Surrogate-model predictions for possibly hypothetical materials.

With ML-HSE06, we obtain for monoclinic K₉Y₃Mg₃InF₂₈ in Cm, No. 8 a predicted band gap of 0.8 eV. With ML-r2SCAN, we obtain for Ru3Pt on amorphous ZrO2 (remark: a learned potential made the glass; this method failed a lab check) an effective metal work function of 4.7 eV. With ML-r2SCAN+rVV10, we obtain for a ZrC (100) contact to 1L PtSe₂ an energy per unit area to separate the interface into unrelaxed slabs of 0.8 J/m^2. With ML-r2SCAN, we obtain for walstromite (BaCa₂Si₃O₉) an electronic dielectric constant of 2.9. With ML-r2SCAN, we obtain for the orthorhombic barium sulfide Ba₂S(011) surface in Pnma, No. 62 a workfunction of 2.2 eV. With ML-r2SCAN+rVV10, we obtain for Hf-Ge-O glass (cation ratio Hf:Ge = 56:44) (remark: a learned potential made the glass) a gravimetric density of 7.0 g/cm³. Calculations on ZrIr₂ on top of InAs (110) with ML-r2SCAN with HSE06 band edges (remark: this method failed a lab check) yield an electron barrier height of -0.5 eV. With ML-r2SCAN+rVV10, we obtain for a V (110) contact to 1L PtTe₂ an energy per unit area to separate the interface into unrelaxed slabs of 2.2 J/m^2. Calculations on a Sn (100) contact to 1L arsenene with ML-r2SCAN+rVV10 with HSE06 band edges (remark: this method failed a lab check) yield an electron barrier height of 0.7 eV. Calculations on SrMn3Fe3O11 in Cmcm with ML-r2SCAN+U yield a predicted band gap of 0.8 eV. With ML-r2SCAN+rVV10 with HSE06 band edges, we obtain for Pm-3m PbTiO3(110) on I-42d CuGaSe2(110), fit 2 a valence band lineup (PbTiO₃ measured from CuGaSe₂) of -2.0 eV. With ML-r2SCAN+U, we obtain for rhombohedral Cu₇GaGe₆S₁₄ in R3̄, No. 148 a predicted band gap of 1.1 eV. With ML-r2SCAN, we obtain for the orthorhombic Ba-Sn-Bi compound Ba₃Sn₃Bi₄(151) surface in Cmmm, No. 65 a workfunction of 3.4 eV. With ML-r2SCAN, we obtain for a dilute Cu solute in Ni in Fm-3m a heat of solution ΔH_sol from the pure element of 0.2 eV. With ML-DD-RSH-CAM, we obtain for P on B's site in Mg3BAsP2 in Cmmm (remark: further charges may be stable) a transition level ε(+1/0) measured from the VBM of 0.6 eV. With ML-r2SCAN, we obtain for the rhombohedral magnesium aluminum zirconium nitride MgAl₂ZrN₄(112̄3) surface in R3̄m, No. 166 (from the bulk band edges) an ionization potential (IP) of 4.5 eV. Calculations on monoclinic Li₃ZrTlVCl₁₃ in P2₁/c, No. 14 with ML-r2SCAN+rVV10 yield a compression modulus of 18 GPa. With ML-r2SCAN+rVV10, we obtain for Co(0001) on ReB2(11−20) (rhenium diboride structure) (remark: this method failed a lab check) an interfacial work of separation of 4.9 J/m^2. With ML-r2SCAN+rVV10, we obtain for a Mo (110) contact to 1L Sb₂Te₃ an energy per unit area to separate the interface into unrelaxed slabs of 2.9 J/m^2. With ML-r2SCAN, we obtain for trigonal Cs₄Y₂CdAg₂Te₇ in P3̄m1, No. 164 a clamped-ion permittivity ε∞ computed with the r2SCAN functional of 6.2. Calculations on Al alloyed with P (T = 700 K) with ML-r2SCAN yield a free energy of solute segregation to grain boundaries of -0.6 eV. Calculations on monoclinic Sr₃Tl₄Te₇Se₂ in C2/c, No. 15 with ML-r2SCAN+rVV10 yield a compression modulus of 30 GPa. With ML-r2SCAN with HSE06 band edges, we obtain for the S vacancy in tetragonal CaCuSF in P4/nmm, No. 129 (remark: further charges may be stable) a transition level ε(0/−1) measured from the VBM of 2.8 eV. With ML-r2SCAN, we obtain for rhombohedral magnesium beryllium sulfide Mg₁₂BeS₁₃ in R3, No. 146 a heat of formation of -1.6 eV per atom.